Surrogate-model predictions

polar orthorhombic HfO2, one Lu atom in place of a host Hf atom immediately neighbouring the O monovacancy by ML-predicted HSE06 → E_B (neutral) 3.82 eV
silicon, interstitial Mn atom and the Si vacancy side by side by estimated HSE06 → binding energy of the pair in charge state -1 2.93 eV
zinc-blende GaAs (F-43m), complex of W at a site normally held by Ga and Ge on the Ga sublattice at nearest-neighbour separation by ML-HSE06 → stabilization energy of the pair in Ge_Ga(+1) + W_Ga(0) → Ge_Ga–W_Ga(+1) 0.03 eV
cubic ZnSe, interstitial Fe beside a Sb_Zn substitution by ML-predicted HSE06 → binding energy (positive if they attract) (Sb_Zn(+1) + Fe_i(+1) → Sb_Zn–Fe_i(+2)) -0.25 eV
4H-SiC, Mg_Si-Se_Si complex by ML-HSE06 → charge-neutral pair binding energy 4.31 eV
crystalline InGaZnO4, with Ga and Zn ordered in rows, Hf_In substitution next to Sc replacing a Ga atom by ML-estimated HSE06 → binding energy of the neutral pair 0.12 eV
monoclinic Ga2O3, interstitial Cr and one Ga atom in an interstitial position on neighbouring sites by ML-HSE06 → binding energy for E_F pinned at mid-gap -1.33 eV
α-Al2O3 (R-3c), single Na interstitial and Zn at a site normally held by Al side by side by ML-estimated HSE06 → binding energy for E_F pinned at the valence band's top -0.04 eV